Values estimated by a neural network for real and hypothetical materials (not calculations).

Crystal	Space group	Case	Theory	Remark	Result
YGe–Ga2AsP(001) interface	-	-	ML-r2SCAN meta-GGA	-	interfacial energy γ -0.49 J m⁻²
cubic Sc6Lu2HC6O	Fm-3m	-	ML-DFT (PBEsol)	-	ΔE_f -0.89 eV atom⁻¹
junction between ZnSSe (87.5% Se) and SiGe (81.25% Ge) (substrate: Ge(110))	-	-	ML-HSE06 + SOC	this method failed a lab check	valence band lineup (ZnS0.125Se0.875 measured from Si0.1875Ge0.8125) -1.50 eV
crystalline Ni3Ru/amorphous HfO2 stack	-	-	ML-r2SCAN meta-GGA	a learned potential made the glass	unrelaxed W_ad 1.57 J m⁻²
Tl2MnCrF6	I4/mmm	-	ML-r2SCAN+U	-	effective mass of electrons 0.52 m₀
cubic ordered ZnS0.25Se0.75	P-43m	neutral S monovacancy, S-rich growth conditions	ML-r2SCAN+rVV10	-	energy of formation 4.02 eV
monoclinic SrCrAs2O8	C2/m	T/K = 300	ML-r2SCAN+U	-	isotopically pure lattice thermal conductivity 2.63 W/mK
orthorhombic ordered PbZr0.2Ti0.8O3	Cmm2	Nb on the Ti site, growth conditions giving the lowest defect formation energy	ML-r2SCAN with HSE06 band edges	further charges may be stable	formation energy with the Fermi level at midgap 0.29 eV
amorphous C38H26Si36 at 2.080 g/cm³	-	-	ML-r2SCAN meta-GGA	a learned potential made the glass	ε_s 7.46
monoclinic Bi2SbAsO6	C2	T/K = 300	ML-r2SCAN meta-GGA	-	isotopically pure lattice thermal conductivity 1.35 W/mK
a-Ga20Sn7.9W6.6O65.5	-	-	ML-r2SCAN+rVV10	a learned potential made the glass	energy of formation -1.99 eV atom⁻¹
triclinic Al2BaGeN4	P-1	-	ML-HSE06 hybrid DFT	-	ε_inf 4.74
orthorhombic Ir2Ni3Ba	Cmme	-	ML-HSE06 hybrid DFT	-	estimated bandgap energy 0.00 eV
orthorhombic ZrO4Se	Pnma	T/K = 300	ML-r2SCAN meta-GGA	-	isotopically pure lattice thermal conductivity 2.39 W/mK
hexagonal Sr2PbO4 (strontium orthoplumbate)	P-62m	native O interstitial	ML-r2SCAN with HSE06 band edges	further charges may be stable	E(+1/0) - E_VBM 1.03 eV
Li3Y2SmTe6	C2/m	-	ML-r2SCAN+rVV10	-	ΔE_f -1.54 eV atom⁻¹
Mg4Se3S	R3m	S and Mg on each other's sites, charge: 0	ML-r2SCAN meta-GGA	-	energy required to interchange two atoms on nearby lattice sites 6.56 eV
amorphous germanium-silicon-selenium-sulfur (22 at.% Ge, 26 at.% Si, 11 at.% Se and 41 at.% S)	-	-	ML-HSE06 hybrid DFT	a learned potential made the glass	estimated band gap E_g excluding band-tail states 2.43 eV
LaAu3(NO2)4(NO3)16	P-1	(001) surface	ML-r2SCAN+rVV10	-	surface energy σ 0.22 J m⁻²
β-triboron silicide	-	P at an interstitial site	an ML model of the study of a defect (r2SCAN, against HSE06's band edges)	further charges may be stable	energy of formation of the defect with the Fermi energy at the gap centre, in the growth limit that favours it 4.25 eV
tetragonal Al2Fe2YB	P4/mmm	neutral Y monovacancy, Y-rich growth conditions	ML-r2SCAN meta-GGA	-	energy of formation 4.04 eV
hexagonal ordered Hf0.25Zr0.75	P63/mmc	(10-12) slab	an ML model of the study of adsorption in HSE06 (starting from r2SCAN's structures)	-	E_ads(H) from HSE06 -1.13 eV
I4/m Ba2CaWO6(112) on Cmcm AgCuS(010)	-	-	ML-r2SCAN+rVV10	this method failed a lab check	work of separation per unit area 0.98 J m⁻²
P63/mmc Tc(0001) on R-3 ZnTiO3(0001)	-	-	ML-r2SCAN+rVV10 with HSE06 band edges	this method failed a lab check	barrier height Φ_Bn 1.10 eV